In place of calculations or measurements, all entries below give a machine-learned model's estimate of what the named method would yield. Some random noise has been added.

Using ML-predicted r2SCAN, we find that the relaxed work of separation (impurity left on the energetically preferred surface) for tetragonal zirconia-type ZrO2(101) covered first with C at 0.56 monolayer coverage and then with Ta(110) (remark: not checked against measurements) is about 0.3 J/m2.
At the ML-predicted r2SCAN level, the best-site segregation energy for BeAu (relaxed from COD 1510595) on Si(111) with a single Ta interstitial at the interface (remark: an idealized interface) is -2.48 eV.
For reference, the ML-predicted r2SCAN+rVV10 interfacial work of separation (both surfaces relaxed, impurity retained by the one that binds it more strongly) for the interface between V(110) and X1 oxyorthosilicate-type La2SiO5(-101) containing 0.58 ML of Mn (remark: this method failed a lab check: a work of adhesion's change between two substrates) is 1.4 J/m2.
For the solute segregation energy (energy with the dopant at its preferred interface site less that with it in the semiconductor) for an extra Hf atom between lattice sites in the interfacial region of PtSi/Ge(111) (remark: an idealized interface), the ML-predicted r2SCAN value is -3.7 eV.
For reference, the ML-predicted HSE06 pair binding energy (neutral charge states, negative if unbound) for the 1NN complex of a single Ru atom replacing In with C on the As sublattice in InGaAs2 is 0.1 eV.
Applied to a vacant O site directly beside P occupying one O site in SrTiO3, ML-predicted HSE06 gives the defect-pair binding energy (all species neutral, positive for attraction) as about 3.1 eV.
Density functional theory with ML-predicted HSE06 puts the association energy (energy released on pairing, with all species neutral) for La at a site normally held by C as a nearest neighbour of substitutional P on the C site in diamond at about 1.5 eV.
System: Te at a site normally held by Ge at the Hf/Ge(001) interface (remark: an idealized interface); functional: ML-predicted r2SCAN; bulk-to-interface segregation energy: about -2.4 eV.
Method: ML-predicted r2SCAN; property: separation energy per unit area (after relaxation, impurity kept on the side that minimizes the energy); structure: In(101) in contact with HfSi(111) (FeB structure) across an interface containing 1/2 ML of F (remark: not checked against measurements); value: about 0.5 J/m2.
At the ML-predicted r2SCAN level, the film-substrate work of separation (including relaxation, with the impurity remaining on the surface where it is more stable) for Cr(110) on Zr-ended SrZrO3(101) (orthorhombic perovskite structure) with 13.4 B atoms per square nanometre trapped beneath the film (remark: not checked against measurements) is 2.1 J/m2.
Property: segregation energy (dopant energy at the best interface site minus that inside the semiconductor); system: the ZrPt3 (relaxed from COD 1522858)/SiGe(110) interface with Sb on the Si sublattice (remark: an idealized interface); ML-predicted r2SCAN value: -1.1 eV.
As for the Mo_i defect in the interfacial region of IrSi (MnP type)/SiGe(110) (remark: an idealized interface), the best-site segregation energy with ML-predicted r2SCAN comes out at about -0.6 eV.
Within ML-predicted HSE06, the pair dissociation energy (energy needed to split the neutral pair into isolated neutral defects) for As on the O sublattice paired with the Te-on-O substitution at nearest-neighbour distance in quartz-type GeO2 comes to 0.9 eV.
In the ML-predicted HSE06 description of Cd substituting for Hf adjacent to a single O interstitial in Hf0.5Zr0.5O2 in hafnia's polar orthorhombic form, with Hf and Zr in alternate (001) planes, the neutral-pair binding energy (positive when the pair is more stable than its separate neutral parts) is 0.78 eV.
For reference, the ML-predicted r2SCAN segregation energy (best interface site versus semiconductor bulk, negative values favour pile-up) for Pt at an interstitial site at the junction of ZrCu5 and Si(111) (remark: an idealized interface) is about -2.9 eV.
If you need the defect-pair binding energy for the nearest-neighbour configuration of the Ca_Si substitutional defect and one La atom in place of a host Si atom in Si (remark: all defects neutral), ML-predicted HSE06 gives 2.6 eV.
